Estimates only: a machine-learned model predicted what each named method would give, and no value below is a calculation or measurement. Some random noise has been added.

The value we adopt for the surrogate HSE attachment energy (one extra neutral interstitial joining a neutral cluster, positive if bound) of an extra C atom between lattice sites attached to the dopant-decorated vacancy In2V in diamond-cubic Ge (Fd-3m) is about 4.1 eV.
As for a single Cu interstitial bound to a vacancy with one S on neighbouring lattice sites in diamond-cubic Ge (Fd-3m), the trapping energy (energy released when the neutral cluster binds one more neutral interstitial) with surrogate HSE comes out at 3.53 eV.
The table lists the surrogate HSE binding energy (positive if they attract) (between neutral defects) for the La-Li pair (La_Ge–Li_i) in diamond-cubic Ge as 1.9 eV.
We consider the ($\mathrm{Cd_{Si}}$–$\mathrm{Ni_{Si}}$) defect complex in zinc-blende SiGe (ordered alloy phase), for which the surrogate HSE E$_{bind}$ for neutral pair from neutral constituents (positive = bound) is 0.39 eV.
This section concerns Ti on Ge's site next to interstitial O in diamond-cubic Ge (Fd-3m), whose E_bind (neutral pair from neutral constituents, positive if bound) in surrogate HSE is about 1.7 eV.
For interstitial Ta attached to the vacancy-dopant cluster Sn3V in Si, we find the surrogate HSE attachment energy (one extra neutral interstitial joining a neutral cluster, positive if bound) to be about 2.2 eV.
The short answer is that the surrogate HSE sequential binding energy (energy with which the preformed neutral cluster holds one further neutral interstitial) for the vacancy-dopant cluster Be3V in diamond-cubic Ge (Fd-3m) with an extra B atom between lattice sites attached is about 3.0 eV.
When a pair made of a substitutional Sn atom and a substitutional B atom (Sn_Ge–B_Ge) in α-germanium is treated with surrogate HSE, the complex binding energy for neutral pair from neutral constituents (positive = bound) is about 0.0 eV.
Within surrogate HSE, the E_bind (energy released on pairing) for neutral pair from neutral constituents for the complex formed by zinc on the germanium site and antimony on the germanium site in zinc-blende SiGe (ordered alloy structure) comes to about 1.4 eV.
For Zr on Si's site next to Zr on Si's site in diamond cubic Si (Fd-3m), we find the surrogate HSE E$_{bind}$ (neutral pair from neutral constituents, isolated defects minus complex) to be 2.5 eV.
The surrogate HSE data give the binding energy (positive if they attract) (between neutral defects) for the Ni_Si-S_Si complex in diamond cubic Si (Fd-3m) as about 2.51 eV.
For the pairing energy (neutral pair from neutral constituents, positive = bound) of an iron–hydrogen defect pair (Fe<sub>Ge</sub>–H<sub>Si</sub>) in zinc blende Si<sub>0.5</sub>Ge<sub>0.5</sub> (an ordered alloy), surrogate HSE yields 1.92 eV.
Entry for the Pd–C complex (Pd$_\text{i}$–C$_\text{i}$) in zincblende SiGe (an ordered alloy): surrogate HSE association energy for neutral defects (energy released on pairing) = 1.35 eV.
The table lists the surrogate HSE trapping energy (energy released when the neutral cluster binds one more neutral interstitial) for interstitial Cr held at a single CV defect in Si (silicon) as about 4.07 eV.
Property: interstitial detachment energy (cost of moving the added interstitial far from the cluster, all species neutral); system: one S atom in an interstitial position added to a cluster of two Te substituted next to a vacancy in diamond cubic Si (Fd-3m); surrogate HSE value: 3.3 eV.
The entry for zinc at a substitutional site neighboring tantalum at a substitutional site in Si records the surrogate HSE E_bind for neutral defects (> 0 is attractive) as 1.37 eV.
Based on surrogate HSE, the neutral-interstitial binding energy for the complex formed when an interstitial vanadium atom joins a vacancy with one S on neighbouring lattice sites in Si is estimated at 2.97 eV.
Surrogate HSE predicts the interstitial binding energy (relative to the existing neutral cluster and a distant neutral interstitial, positive if bound) for interstitial Cl trapped by a single In2V defect in diamond-cubic Ge (Fd3̄m, No. 227) to be 2.93 eV.
